Approximate values from a learned model for possibly hypothetical materials:

Crystal & Symmetry & System & Functional & Remark & Result \\
\hline
(010) Nb3Co3Ir2 surface & Pmmm, orthorhombic & - & ML-r2SCAN meta-GGA & - & adsorption energy of S by r2SCAN -3.1 eV \\
amorphous Si-H (35 at.% H, balance Si, 2.073 g/cc) & - & - & ML-r2SCAN meta-GGA & a learned potential made the glass & static dielectric constant 12 \\
Sr2CaCl6 & Immm, orthorhombic & - & ML-r2SCAN meta-GGA & - & static dielectric constant 8 \\
Sb & R-3m, rhombohedral & isolated Cu solute atom & ML-r2SCAN+rVV10 & - & heat of solution from its element 1.1 eV \\
Pm-3m AuZn(111) on P63/mmc LiO(10-10) & - & - & ML-r2SCAN+rVV10 with HSE06 band edges & this method failed a lab check & electron barrier 2.4 eV \\
amorphous Ge0.12As0.19Sb0.03Se0.66 & - & - & ML-r2SCAN+D3 & a learned potential made the glass & formation energy -0.1 eV/atom \\
Ni2Sn3S2O13 & Aem2, orthorhombic & - & ML-HSE06 hybrid DFT & - & predicted band gap 3.8 eV \\
BaCa5Se6 & C2/m, monoclinic & for T = 300 K & ML-r2SCAN+rVV10 & - & isotopically pure lattice thermal conductivity 6 W/(m K) \\